Estimates, from a fitted model

For each compound: ML-estimated shear modulus [GPa]; ML-estimated volume modulus [GPa]; ML-estimated volume per atom [Å³ per atom]; ML-estimated Debye temperature θ_D [K]; ML-estimated thermal conductivity [W/(m K)]
MgNb2C, 87 150 15.29 480 29
CaCr2Gd2O7, 96 180 11.62 520 2.4
AlSiNi, 69 150 13.73 520 67
Cu2MgSi, 60 100 13.94 420 69
Co5O3SiV11, 96 220 11.56 480 6.3
C2V3, 162 270 9.91 760 27
BaGeTeO6, 47.1 100 14.51 390 5.3
Al2CoS4, 35.9 67 18.24 390 3.0